Q: What does ML-r²SCAN give for melt-quenched amorphous SiO2-TiO2-MgO (19 mol% TiO2 and 16 mol% MgO, balance SiO2) (remark: a learned potential made the glass)?
A: The estimated electronic gap counting tail states is 3.14 eV.